Rh4AgCu2 (R-3m) was studied in ML-DFT (r2SCAN), where its reflectance at a wavelength of 450 nm equals 68.7 %.

hexagonal Zn$_{3}$Cr$_{2}$Hf$_{3}$ (#189) was studied in ML-DFT (r2SCAN), where its reflectance at a wavelength of 450 nm equals 52.9 %.

Within ML-DFT (r2SCAN), tetragonal Pt$_{2}$Pd$_{6}$Ga$_{4}$Ca (#139) is found to have a reflectance at a wavelength of 450 nm of 54.0 %.

Ca2GaSbP (P21/m) was studied in ML-r2SCAN+rVV10, where its reflectance at a wavelength of 450 nm equals 36.1 %.

Within ML-DFT (r2SCAN), La6VSbAs6 (P6/m) is found to have a reflectance at a wavelength of 450 nm of 36.6 %.

Mg7ZrTaGa8Cu7 (Cm) was studied in ML-DFT (r2SCAN), where its reflectance at a wavelength of 450 nm equals 60.5 %.

La2Rh4InAs3 (P-4m2) was studied in ML-DFT (r2SCAN), where its reflectance at a wavelength of 450 nm equals 43.6 %.

Within ML-DFT (r2SCAN), monoclinic Ga$_{2}$Ni$_{8}$Si (#12) is found to have a reflectance at a wavelength of 450 nm of 48.1 %.

monoclinic Pd$_{3}$SrSi$_{2}$ (#12) was studied in ML-DFT (r2SCAN), where its reflectance at a wavelength of 450 nm equals 43.5 %.

monoclinic Au$_{3}$Cu$_{2}$Sr$_{2}$ (#12) was studied in ML-DFT (r2SCAN), where its reflectance at a wavelength of 450 nm equals 48.2 %.

rhombohedral AlInAuAgTh (#160) was studied in ML-DFT (r2SCAN), where its reflectance at a wavelength of 450 nm equals 52.3 %.

Ti3C2Pb (P63/mmc) was studied in ML-DFT (r2SCAN), where its reflectance at a wavelength of 450 nm equals 45.6 %.

Within ML-DFT (r2SCAN), monoclinic La$_{2}$C$_{2}$Al (#12) is found to have a reflectance at a wavelength of 450 nm of 35.8 %.

Within ML-DFT (r2SCAN), orthorhombic GeMo$_{2}$Rh$_{3}$ (#51) is found to have a reflectance at a wavelength of 450 nm of 62.4 %.

Within ML-DFT (r2SCAN), tetragonal Au$_{16}$Cu$_{3}$CoMg$_{12}$Ca$_{8}$ (#115) is found to have a reflectance at a wavelength of 450 nm of 69.9 %.

Within ML-r2SCAN+rVV10, triclinic Cu$_{2}$ZnSb$_{2}$Te$_{3}$Se$_{4}$ (#1) is found to have a reflectance at a wavelength of 450 nm of 35.4 %.